{"compound": "Fe3Si on an AlP(110) substrate", "method": "ML-r2SCAN meta-GGA", "specific interface energy γ_i [J/m^2]": 2.20}
{"compound": "Rb2Mg(CO3)2", "space_group": "P6322", "system": "at 300 K", "method": "ML-r2SCAN meta-GGA", "monoisotopic lattice thermal conductivity [W m⁻¹ K⁻¹]": 1.75}
{"compound": "BaTe2(112) [I4/mcm]/RuAl(110) [Pm-3m] junction, coincidence cell 4", "method": "ML-r2SCAN+rVV10", "remark": "this method failed a lab check", "work of separation W_sep [J/m^2]": 1.83}
{"compound": "C10H6CrO5", "space_group": "P-1", "method": "ML-r2SCAN+rVV10", "m_e* [m0]": 11.1}
{"compound": "R3m RbIO3(11-20) on Pmc21 ScAlN2(100) [wurtzite (11-20)]", "method": "ML-r2SCAN+rVV10", "remark": "this method failed a lab check", "work of separation W_sep [J/m^2]": 1.41}
{"compound": "tetragonal ScRh6Ge2", "space_group": "#123", "system": "(111) surface", "method": "ML-r2SCAN meta-GGA", "work function [eV]": 4.57}
{"compound": "SrSnSe2", "space_group": "C2/c", "method": "ML-r2SCAN and r2SCAN+rVV10", "electronic contribution to the dielectric constant": 9.0}
{"compound": "SbAs3Ra6", "space_group": "P1", "method": "ML-r2SCAN+rVV10", "predicted energy gap [eV]": 0.88}
{"compound": "monoclinic AgZnGaSe3", "space_group": "#8", "system": "silver vacancy, in the growth that favours it most", "method": "ML-r2SCAN+rVV10 with HSE06 band edges", "remark": "further charges may be stable", "formation energy (E_F = E_g/2) [eV]": 0.04}
{"compound": "AcMo6Se8", "space_group": "R-3", "system": "neutral Mo vacancy, Mo-rich", "method": "ML-r2SCAN+rVV10", "E_form [eV]": 2.40}
{"compound": "a-SiO2/(Ca,Hg)O_x/a-HfO2 (Ca:Hg = 50:50 in the interlayer)", "method": "ML-r2SCAN meta-GGA", "remark": "a learned potential made the glass; this method failed a lab check; the HfO2 is largely crystalline", "threshold voltage shift ΔV_th [V]": -0.910}
{"compound": "monoclinic Mg16AlIn7Pt8", "space_group": "#12", "method": "ML-r2SCAN meta-GGA", "formation enthalpy [eV/atom]": -0.57}